ML estimates for possibly hypothetical materials (not simulated directly).

ML-r²SCAN run on 51.9Al2O3-25La2O3-8.3Sc2O3-14.8SiO2 glass (mol%) (remark: a learned potential made the glass) finished: E_form = -3.35 eV/atom
ML-r²SCAN+D3 run on amorphous Si12Ge9Se79 (remark: a learned potential made the glass) finished: E_form = -0.17 eV/atom
ML-r²SCAN+D3 run on Si40Sb14S46 glass (remark: a learned potential made the glass) finished: E_form = -0.33 eV/atom
ML-r²SCAN run on Al0.63Sc0.28Mg0.09O1.076N0.252 glass (remark: a learned potential made the glass) finished: E_form = -2.84 eV/atom
ML-r²SCAN+D3 run on amorphous Te16Si15S69 (remark: a learned potential made the glass) finished: E_form = -0.26 eV/atom
ML-r²SCAN+D3 run on Sb22Si18Se60 glass (remark: a learned potential made the glass) finished: E_form = -0.29 eV/atom
ML-r²SCAN+D3 run on Ge20Si19As11Te50 glass (remark: a learned potential made the glass) finished: E_form = 0.07 eV/atom
ML-r²SCAN run on Si0.84Al0.16O1.646N0.183 glass (remark: a learned potential made the glass) finished: E_form = -2.70 eV/atom
ML-r²SCAN run on 49.2MgO-43.9SiO2-7Al2O3 glass (mol%) (remark: a learned potential made the glass) finished: E_form = -2.96 eV/atom
ML-r²SCAN+D3 run on amorphous Ge25Si10Se65 (remark: a learned potential made the glass) finished: E_form = -0.24 eV/atom
ML-r²SCAN+D3 run on Sb19Si12Te54Se15 glass (remark: a learned potential made the glass) finished: E_form = -0.05 eV/atom
ML-r²SCAN run on amorphous Si81Al19 oxide (remark: a learned potential made the glass) finished: E_form = -2.93 eV/atom
ML-r²SCAN+D3 run on Ge31Sb24As4Se26Te15 glass (remark: a learned potential made the glass) finished: E_form = -0.02 eV/atom
ML-r²SCAN+D3 run on As42Sb13Te45 glass (remark: a learned potential made the glass) finished: E_form = 0.10 eV/atom
ML-r²SCAN run on amorphous Y46Al27Si16Sr11 oxide (remark: a learned potential made the glass) finished: E_form = -3.44 eV/atom
ML-r²SCAN run on amorphous Si55Y45 oxynitride with 24% N (remark: a learned potential made the glass) finished: E_form = -2.85 eV/atom